Estimates, from a fitted model

Columns: ML-estimated elastic constant C12 [GPa]; ML-estimated characteristic Debye temperature [kelvins]; ML-estimated bulk modulus K [GPa]; ML-estimated highest zone-centre phonon frequency [cm⁻¹]
Te0.95S0.05 (#152) 9 152 19.5 200
CrCuNi 120 407 155 290
LiMgF3 52 634 85 540
Ho2Sc2O7 120 504 176 690
Cd3.44Se3.56W3 59 193 65 250
K0.9Ba0.1 3.2 86.9 3.57 140
Ce0.86Y0.14 15 137 21.3 190
PbCo0.5Nb0.5O3 90 315 120 750
LuO2 140 401 185 800
Be3Fe4Ge3TeO12 90 452 118 940
NaWF7 10 223 18.6 790
Ni0.3Ru0.7 (#225) 190 499 269 260
MnNbFe 90 426 201 350
Nb0.2F0.8 10 341 33.4 650
Rb5Mn2Br9 9 136 14.3 180
V0.8Nb0.2 130 328 172 320